Estimates, from a fitted model

Table. ML-estimated elastic stiffness c_44 [GPa].
SrLiF₃: 50
Cu₂AlS: 44.9
Ir₄Co₃CaO₁₂: 68
Ge0.8Ni0.632Rh5.688Si0.88: 109
Ti₀.₇V₀.₃: 40.4
Ge₀.₉₃Sn₀.₀₇: 55
YGeGa₃Co: 53
N₀.₉₉B₀.₀₁: 0.61
Yb₃Sc: 20.2
Fe3.3Pb0.1Sn0.9: 56
Co₁₁Al₆Nb₃: 112
SnCu₂ (space group #225): 41.3
S3H (space group P63/mcm): 5.5
K₀.₉₅Li₀.₀₅F: 12.4
CaTi0.95Nb0.05Pd3: 48.5
Gd₀.₀₈Eu₀.₉₂: 16.2